Machine-learning estimates, not calculations

Formula & Space group & System & Method & Result \\
\hline
beta-trisilicon tetranitride & - & Li_Si–Sn_Si & ML-HSE06 hybrid DFT & binding energy of the complex (positive if bound) for Li_Si (q = -3) + Sn_Si (q = 0) → (Li_Si–Sn_Si) (q = -3) 0.1 eV \\
corundum (aluminum(III) oxide) & - & C_O–Na_Al & ML-HSE06 hybrid DFT & binding energy of the complex (positive if bound) for C_O (q = +3) + Na_Al (q = -2) → (C_O–Na_Al) (q = +1) 3.76 eV \\
C & Fd-3m & Al on C's site next to Ba on C's site & estimated HSE06 hybrid DFT & binding energy of the complex (positive if bound) for neutral defects 4.87 eV \\
diamond cubic Si & Fd-3m & Ni on Si's site next to interstitial Na & ML-predicted HSE06 hybrid DFT & binding energy of the complex (positive if bound) for neutral defects 0.96 eV \\
2H-tungsten(IV) sulfide & #194 & Y_W–Y_W & ML-predicted HSE06 hybrid DFT & binding energy of the complex (positive if bound) for neutral defects 0.53 eV \\
α-quartz SiO2 & P3221 & F on O's site next to interstitial Li & estimated HSE06 hybrid DFT & binding energy of the complex (positive if bound) for Fermi energy at the valence band edge -1.11 eV \\
m-hafnium(IV) oxide & - & In at the Hf position adjacent to interstitial vanadium & ML-estimated HSE06 hybrid DFT & binding energy of the complex (positive if bound) for Fermi energy at the conduction band edge 0.21 eV \\
β-gallium sesquioxide & #12 & Ge_Ga–Zn_Ga & ML-predicted HSE06 hybrid DFT & binding energy of the complex (positive if bound) for Fermi energy at mid-gap 0.52 eV \\
4H-carborundum & #186 & Cd_C–Si_C & ML-predicted HSE06 hybrid DFT & binding energy of the complex (positive if bound) for Cd_C (q = +2) + Si_C (q = +1) → (Cd_C–Si_C) (q = +3) 1.05 eV \\
bixbyite diindium trioxide & - & Nb_In–Sn_In & ML-estimated HSE06 hybrid DFT & binding energy of the complex (positive if bound) for Fermi energy at mid-gap -0.63 eV \\
indium gallium zinc oxide & #10 & La_Ga–F_i, an ordered alloy & ML-predicted HSE06 hybrid DFT & binding energy of the complex (positive if bound) for Fermi energy at the conduction band edge 0.69 eV \\
zinc-blende indium monophosphide & - & Al_In–C_i & ML-predicted HSE06 hybrid DFT & binding energy of the complex (positive if bound) for Al_In (q = 0) + C_i (q = -1) → (Al_In–C_i) (q = -1) 0.4 eV \\
cubic yttrium sesquioxide & - & Ge_Y–Nb_Y & surrogate HSE06 hybrid DFT & binding energy of the complex (positive if bound) for Ge_Y (q = +1) + Nb_Y (q = +2) → (Ge_Y–Nb_Y) (q = +3) 0.12 eV \\
HfZrO4 & Pc & Si on O's site next to Zn on Zr's site, an ordered alloy & ML-predicted HSE06 hybrid DFT & binding energy of the complex (positive if bound) for Fermi level at the host's own trapped hole's level 2.37 eV \\
alpha-tin(II) oxide & #129 & C_O–Ga_Sn & estimated HSE06 hybrid DFT & binding energy of the complex (positive if bound) for C_O (q = 0) + Ga_Sn (q = -1) → (C_O–Ga_Sn) (q = -1) 0.26 eV \\
wurtzite gallium mononitride & - & Lu_Ga–Y_Ga & ML-predicted HSE06 hybrid DFT & binding energy of the complex (positive if bound) for Fermi energy at the conduction band edge -0.07 eV \\
wurtzite zinc monoxide & - & Cl_O–Ni_Zn & ML-predicted HSE06 hybrid DFT & binding energy of the complex (positive if bound) for Cl_O (q = +1) + Ni_Zn (q = 0) → (Cl_O–Ni_Zn) (q = +1) 0.12 eV \\
α-calcium difluoride & - & Sr_Ca–Ta_Ca & surrogate HSE06 hybrid DFT & binding energy of the complex (positive if bound) for Sr_Ca (q = 0) + Ta_Ca (q = +2) → (Sr_Ca–Ta_Ca) (q = +2) 0.17 eV \\
rock-salt magnesium monoxide & - & Ca_Mg–H_i & ML-estimated HSE06 hybrid DFT & binding energy of the complex (positive if bound) for Fermi energy at the valence band edge 0.07 eV \\
2H-tungsten(IV) selenide & #194 & Be_i–Be_i & ML-HSE06 hybrid DFT & binding energy of the complex (positive if bound) for Be_i (q = +1) + Be_i (q = +1) → (Be_i–Be_i) (q = +2) 0.5 eV \\
cuprite red copper oxide & - & Be_Cu–Mg_Cu & ML-estimated HSE06 hybrid DFT & binding energy of the complex (positive if bound) for neutral defects 0.7 eV \\
rutile germanium(IV) oxide & #136 & As_Ge–P_O & ML-HSE06 hybrid DFT & binding energy of the complex (positive if bound) for neutral defects 2.64 eV \\
diamond-cubic germanium & #227 & Al_Ge–Co_i & surrogate HSE06 hybrid DFT & binding energy of the complex (positive if bound) for Fermi energy at mid-gap 0.5 eV \\
m-zirconium(IV) oxide & - & Sn_Zr–W_Zr & ML-HSE06 hybrid DFT & binding energy of the complex (positive if bound) for neutral defects 0.09 eV \\
cubic boron monoarsenide & - & Mg_B–Sn_B & ML-estimated HSE06 hybrid DFT & binding energy of the complex (positive if bound) for Mg_B (q = -1) + Sn_B (q = +1) → (Mg_B–Sn_B) (q = 0) 0.29 eV \\
sinoite (disilicon dinitride oxide) & - & Cu_i–Si_i & ML-HSE06 hybrid DFT & binding energy of the complex (positive if bound) for neutral defects 2.11 eV \\
CuAu-I ordered InGaAs2 & - & Sc_In–O_i, an ordered alloy & ML-predicted HSE06 hybrid DFT & binding energy of the complex (positive if bound) for Sc_In (q = 0) + O_i (q = 0) → (Sc_In–O_i) (q = 0) 0.38 eV \\
2H-moly disulfide & - & Cl_S–F_i & ML-predicted HSE06 hybrid DFT & binding energy of the complex (positive if bound) for Cl_S (q = +1) + F_i (q = -1) → (Cl_S–F_i) (q = 0) 0.73 eV \\
BN & F-43m & Na on B's site next to P on N's site & ML-estimated HSE06 hybrid DFT & binding energy of the complex (positive if bound) for Na_B (q = -2) + P_N (q = 0) → (Na_B–P_N) (q = -2) -0.43 eV \\
rhombohedral lanthanum aluminium oxide & #167 & B at the Al position adjacent to interstitial vanadium & surrogate HSE06 hybrid DFT & binding energy of the complex (positive if bound) for Fermi energy at mid-gap 1.04 eV \\
wurtzite AlN & P63mc & As on N's site next to Ge on Al's site & surrogate HSE06 hybrid DFT & binding energy of the complex (positive if bound) for As_N (q = 0) + Ge_Al (q = -1) → (As_N–Ge_Al) (q = -1) 0.9 eV \\
zinc-blende SiGe & - & Mn_Si–V_Si, an ordered alloy & surrogate HSE06 hybrid DFT & binding energy of the complex (positive if bound) for Fermi energy at the conduction band edge 0.09 eV \\